Estimates, from a fitted model

For each compound: ML-estimated melting temperature [kelvins]; ML-estimated mean atomic volume [Å³/atom]
HoIO: 1753 23.5
ScC: 2461 12.55
GdS0.607N0.4O0.015 (Fm-3m): 2396 19.27
FeSb: 1295 17.70
ZnTeO₄: 1333 11.24
SeOBr2: 284 27.4
HgSm: 1466 26.2
Pt₃Nd₂: 1851 20.9